Estimates for ideal, clean interfaces

NbAu$_{2}$(10$\bar{1}$0)/Pb$_{2}$O$_{3}$(10$\bar{2}$) stack by ML-r2SCAN+rVV10 (remark: this method failed a lab check: work of separation) => work of separation (WoS) 3.72 J/m^2